# Neural-network predictions for materials that may not exist

Compound & Space group & Theory & Mean acoustic wave velocity [km s⁻¹] \\
\hline
PbBaNi(PO$_4$)$_2$ & No. 2 & ML-r2SCAN+U & 2.60 \\